Machine-learning estimates, not calculations

According to ML-r²SCAN+rVV10, R-3c LaCuO3(01-12) on C2/c Cu6Sn5(001) has a work of separation (WoS) of 2.77 J m⁻².

At the ML-r²SCAN+rVV10 level, Nb2C (100) (Pnma) on top of ZrB2 (10-11) (P6/mmm) shows a work of separation (WoS) of 3.22 J m⁻².